ML-DFT-r2SCAN predicts that Y2Cu16Ca [R3m] has a largest intraband plasma frequency of 4.6 eV.

ML-DFT-r2SCAN predicts that tetragonal Hf2Al4Cu2ReRu [No. 129] has a largest intraband plasma frequency of 4.0 eV.

ML-DFT-r2SCAN predicts that tetragonal Ni10Pd3Pt25F2 [No. 139] has a largest intraband plasma frequency of 4.5 eV.

ML-DFT-r2SCAN predicts that CaSc2Sn2 [P4/mbm] has a largest intraband plasma frequency of 2.5 eV.

ML-DFT-r2SCAN predicts that orthorhombic Ca3MgIn [No. 63] has a largest intraband plasma frequency of 3.5 eV.

ML-DFT-r2SCAN predicts that tetragonal ZrRuPt2 [No. 123] has a largest intraband plasma frequency of 5.5 eV.

ML-DFT-r2SCAN predicts that HfTaGa4Fe3Cu3 [P4/mmm] has a largest intraband plasma frequency of 3.1 eV.

ML-DFT-r2SCAN predicts that LiMg6Rh2 [P42/mnm] has a largest intraband plasma frequency of 5.2 eV.

ML-r²SCAN+rVV10 gives tetragonal BaTaIn [No. 129] a largest intraband plasma frequency of 3.5 eV.

ML-DFT-r2SCAN gives Mg4Sn5Al2 [P2/m] a largest intraband plasma frequency of 7.6 eV.

ML-DFT-r2SCAN gives Nb3Cd2Sn3As7 [Fmmm] a largest intraband plasma frequency of 3.4 eV.

ML-DFT-r2SCAN gives monoclinic Ti2Ru3Ga2 [No. 12] a largest intraband plasma frequency of 3.1 eV.

ML-DFT-r2SCAN predicts that orthorhombic Hf7Sb2Se2 [No. 44] has a largest intraband plasma frequency of 3.1 eV.

ML-DFT-r2SCAN predicts that Cu2B6Pd3C10 [P-6m2] has a largest intraband plasma frequency of 3.8 eV.

ML-DFT-r2SCAN predicts that rhombohedral Ta12TiN7 [No. 148] has a largest intraband plasma frequency of 3.1 eV.

ML-DFT-r2SCAN gives orthorhombic La3Ni5Si [No. 74] a largest intraband plasma frequency of 2.7 eV.

ML-DFT-r2SCAN gives orthorhombic Hf3Co2Cu3 [No. 71] a largest intraband plasma frequency of 4.0 eV.

ML-DFT-r2SCAN gives tetragonal Zr3Zn21Ni2Se3 [No. 115] a largest intraband plasma frequency of 3.4 eV.

ML-DFT-r2SCAN gives orthorhombic Y6Ag9As3RuN18 [No. 25] a largest intraband plasma frequency of 2.5 eV.

ML-DFT-r2SCAN predicts that monoclinic La21Mg7NiRu5Pt14 [No. 8] has a largest intraband plasma frequency of 2.1 eV.

ML-DFT-r2SCAN predicts that tetragonal Ba2Ni4IrSe3 [No. 115] has a largest intraband plasma frequency of 2.8 eV.

ML-DFT-r2SCAN predicts that tetragonal Sr5Hf9Zn34Te4 [No. 123] has a largest intraband plasma frequency of 3.4 eV.

ML-DFT-r2SCAN gives hexagonal Sc3IrPt2Zn3 [No. 189] a largest intraband plasma frequency of 4.0 eV.

ML-DFT-r2SCAN predicts that monoclinic CaY3Ir [No. 11] has a largest intraband plasma frequency of 2.1 eV.